ML-r²SCAN+rVV10 predicts that InPdBa2 (R3m) has a second-order elastic constant C33 of 14 GPa.

ML-DFT (r2SCAN) gives Pt7Mn3 (C2/m) a second-order elastic constant C33 of 312 GPa.

ML-r²SCAN+U predicts that AlLaVO4 (I4mm) has a second-order elastic constant C33 of 320 GPa.

ML-DFT (r2SCAN) predicts that Nb2S3 (P21/m) has a second-order elastic constant C33 of 160 GPa.

ML-DFT (r2SCAN) gives Cd3ZnMg5Na6P8 (P-1) a second-order elastic constant C33 of 79 GPa.

ML-DFT (r2SCAN) predicts that CuCo11Ti11Si12B2 (Pmma) has a second-order elastic constant C33 of 358 GPa.

ML-DFT (r2SCAN) predicts that AgNi3Sc2HfAs4 (P3m1) has a second-order elastic constant C33 of 178 GPa.

ML-DFT (r2SCAN) gives ZrTi4N6 (Cmcm) a second-order elastic constant C33 of 470 GPa.

ML-r²SCAN+rVV10 predicts that Ba14VTe2As14Rh8 (C2/m) has a second-order elastic constant C33 of 84 GPa.

ML-DFT (r2SCAN) predicts that CuCaSe2O8 (P21/c) has a second-order elastic constant C33 of 97 GPa.

ML-DFT (r2SCAN) gives Cu2Zn2Cr (C2/m) a second-order elastic constant C33 of 193 GPa.

ML-DFT (r2SCAN) gives Ce3GdAl15Fe6Pt6 (Immm) a second-order elastic constant C33 of 210 GPa.